Estimates for ideal, clean interfaces

[surrogate r²SCAN+rVV10] cubic Ni₃Si(100)/rhombohedral NaTmS₂(101̄4) (remark: this method failed a lab check: work of separation): interfacial work of separation = 2.01 J m⁻²
[surrogate r²SCAN+rVV10] cubic La₂Zr₂O₇(110)/cubic SnTe(110): interfacial work of separation = 0.46 J m⁻²
[surrogate r²SCAN+rVV10] cubic Au(110)/cubic RbMnF₃(100) (remark: this method failed a lab check: work of separation): interfacial work of separation = 0.68 J m⁻²
[surrogate r²SCAN+rVV10] cubic TaIr₃(110)/hexagonal Ti₂GaC(0001): interfacial work of separation = 6.13 J m⁻²
[surrogate r²SCAN+rVV10] rhombohedral PdCoO₂(0001)/orthorhombic SiS₂(010) (remark: this method failed a lab check: work of separation): interfacial work of separation = 1.98 J m⁻²
[surrogate r²SCAN+rVV10] I41/amd Sn(100) on P-62m Pd2Ge(10-10): interfacial work of separation = 2.05 J m⁻²
[surrogate r²SCAN+rVV10] hexagonal Ti₂AlN(0001)/cubic SrHg(110): interfacial work of separation = 2.34 J m⁻²
[surrogate r²SCAN+rVV10] cubic Cr₃Si(100)/tetragonal Ta₃B₂(110): interfacial work of separation = 5.17 J m⁻²
[surrogate r²SCAN+rVV10] orthorhombic Cu₂ZnSiS₄(010)/trigonal CaO₂H₂(0001): interfacial work of separation = 0.29 J m⁻²
[surrogate r²SCAN+rVV10] tetragonal Mn₂Au(001)/hexagonal Ti(0001): interfacial work of separation = 3.93 J m⁻²
[surrogate r²SCAN+rVV10] hexagonal Zr₂InN(0001)/cubic BP(111)B (remark: this method failed a lab check: work of separation): interfacial work of separation = 3.81 J m⁻²
[surrogate r²SCAN+rVV10] cubic Ag(110)/trigonal Li₂CeP₂(0001) (remark: this method failed a lab check: work of separation): interfacial work of separation = 1.01 J m⁻²